# Properties predicted by machine learning for possibly hypothetical materials

With ML-r2SCAN+U, we obtain for the europium manganese magnesium oxide EuMn2MgO6 (R3) an elastic constant C33 of 257 GPa.

Calculations on the scandium rhenium silicide Sc2Re2Si (C2/c) with ML-r2SCAN yield an elastic constant C33 of 258 GPa.

With ML-r2SCAN+rVV10, we obtain for HfAs2S8 (P-4n2) an elastic constant C33 of 21 GPa.

With ML-r2SCAN, we obtain for the La-Y-Sn-Au compound LaY2Sn4Au2 (P1) an elastic constant C33 of 111 GPa.